# ML estimates (not calculations)

crystal, symmetry, functional, formation energy per atom [eV atom⁻¹]
ordered Sn0.375Ge0.5Si0.125, R3m, ML-r2SCAN+rVV10, 0.06